According to ML-r2SCAN+rVV10, GaC4H2O4·2H2O(010) (Cc, monoclinic) has a VBM depth below vacuum of 6.71 eV.
At the ML-r2SCAN+rVV10 level, C10H13ClAs2O4 (P21, monoclinic) shows an electron effective mass m* of 5.2 m_0.
According to ML-r²SCAN, NaSr4Sb3O12 (P21/c) has a hole effective mass of 5.4 m_0.
According to ML-r²SCAN, NaYMg2S4 (P-3m1) has a ΔEf of -1.89 eV/atom.
At the ML model of a dielectric-dependent hybrid with spin–orbit coupling level, La0.5Y0.5Al0.5Sc0.5O3/AgTaO3 on SrTiO3(001) (remark: this method failed a lab check) shows a VBM of the first layer relative to the second layer of -0.78 eV.
At the ML-HSE06 with spin–orbit coupling level, the interface of In0.4375Ga0.5625As0.6875P0.3125 with In0.625Al0.375P, (001) orientation, at the in-plane lattice constant of GaP (remark: this method failed a lab check) shows a CBM of the second layer relative to the first layer of 0.03 eV.
At the ML-r2SCAN+rVV10 level, Na2NpBr4F2 (C2/m, monoclinic) shows a hole effective mass of 5.7 m_0.
At the ML-HSE06 with spin–orbit coupling level, MgS/Si0.6875Ge0.3125 on Si(001) (remark: this method failed a lab check) shows a VBM of the first layer relative to the second layer of -2.20 eV.
At the ML-HSE06 with spin–orbit coupling level, the interface of InAs with In0.4375Al0.5625As0.9375Sb0.0625, (001) orientation, at the in-plane lattice constant of GaSb (remark: this method failed a lab check) shows a CBM of the second layer relative to the first layer of 0.66 eV.
At the ML-r2SCAN+rVV10 level, a dilute Rh solute in Sb (R-3m) shows an enthalpy of solution from the pure element of 0.23 eV.
At the ML-HSE06 level, Ca2Ni3Ge2O7 (C2/c, monoclinic) shows an ε∞ of 4.26.
At the ML-PBEsol level, the (001) surface of CsAu3Ga2 (Pnma) shows a WF of 2.88 eV.
According to an ML model of a dielectric-dependent hybrid with spin–orbit coupling, the interface of LaGaO3 with Ca0.5Pb0.5SnO3, (001) orientation, at the in-plane lattice constant of Ba0.5Sr0.5Sn0.25Ge0.75O3 (remark: this method failed a lab check) has a VBM of the first layer relative to the second layer of -0.79 eV.
At the ML-r²SCAN level, HfRuC6N4O2 (Fm-3m, cubic) shows a B0 of 108 GPa.
According to ML-r2SCAN+rVV10, CsAlTaTi2N5 (P3m1, trigonal) has a shear modulus of 80 GPa.
At the ML-r2SCAN+rVV10 with HSE06 band edges level, Ca(001) on ZrSiO4(101) (zircon structure) shows an electron injection barrier of 1.41 eV.